{"formula": "a-SiO2/(Sc,Lu)Ox/a-HfO2 (Sc:Lu = 75:25 in the interlayer)", "xc": "ML-r²SCAN", "remark": "a learned potential made the glass; this method failed a lab check; the HfO2 is largely crystalline", "threshold shift [V]": -0.145}
{"formula": "a-SiO2/(V,P)Ox/a-HfO2 (V:P = 75:25 in the interlayer)", "xc": "ML-r²SCAN", "remark": "a learned potential made the glass; this method failed a lab check; the HfO2 is largely crystalline", "threshold shift [V]": -0.303}
{"formula": "amorphous SiO2/HfO2 with an oxide layer of Na", "xc": "ML-r²SCAN", "remark": "a learned potential made the glass; this method failed a lab check; the HfO2 is largely crystalline", "threshold shift [V]": -1.634}
{"formula": "amorphous SiO2/HfO2 with an oxide layer of 50% Nb and 50% W", "xc": "ML-r²SCAN", "remark": "a learned potential made the glass; this method failed a lab check; the HfO2 is largely crystalline", "threshold shift [V]": -0.215}